A fitted model's guesses for possibly hypothetical materials (not first-principles results)

Sc2Ge2O7 in C2/m
functional: ML-r²SCAN
average energy of the polar longitudinal-optic modes: 71.0 meV

IrPSeS3 in P-31m
functional: ML-r2SCAN+rVV10 and r2SCAN
average energy of the polar longitudinal-optic modes: 39.7 meV

BiCa2Rb2As in P2_1/c
functional: ML-r2SCAN+rVV10 and r2SCAN
average energy of the polar longitudinal-optic modes: 14.6 meV

Aurivillius-phase Nb2Bi2PbO9 in Cmc2_1
functional: ML-r²SCAN
average energy of the polar longitudinal-optic modes: 58.7 meV

BiYSrF8 in P2_1
functional: ML-r²SCAN
average energy of the polar longitudinal-optic modes: 45.4 meV

Bi3CuSc2SrSe3S6 in P-1
functional: ML-r²SCAN
average energy of the polar longitudinal-optic modes: 24.5 meV

Zr2InSiN5 in P2/c
functional: ML-r²SCAN
average energy of the polar longitudinal-optic modes: 67.8 meV

RuK2OF4 in Pbam
functional: ML-r²SCAN
average energy of the polar longitudinal-optic modes: 35.9 meV

Tm2O3 in P21/c
functional: ML-r²SCAN
average energy of the polar longitudinal-optic modes: 66.2 meV

Hf2SeO5 in C2/c
functional: ML-r²SCAN
average energy of the polar longitudinal-optic modes: 63.9 meV

Bi2BaO4 in C2/m
functional: ML-r2SCAN+rVV10 and r2SCAN
average energy of the polar longitudinal-optic modes: 46.0 meV

ordered Cs0.5Na0.5NH2 in P6_222
functional: ML-r²SCAN
average energy of the polar longitudinal-optic modes: 33.4 meV

Ra4LiSb3O12 in Im-3m
functional: ML-r²SCAN
average energy of the polar longitudinal-optic modes: 52.2 meV

ordered In0.5Al0.5PS4 in P222
functional: ML-r2SCAN+rVV10 and r2SCAN
average energy of the polar longitudinal-optic modes: 40.6 meV

Ga4Si6O15 in R3
functional: ML-r²SCAN
average energy of the polar longitudinal-optic modes: 67.5 meV

Ga2BaTe2Se2 in Cccm
functional: ML-r2SCAN+rVV10 and r2SCAN
average energy of the polar longitudinal-optic modes: 20.2 meV